# Surrogate-model predictions for known or invented materials (not calculations)

Calculations on Si0.78H0.22 glass (2.066 g/cm3) with ML-r2SCAN+rVV10 (remark: a learned potential made the glass) yield a ΔE_form of 0.23 eV/atom.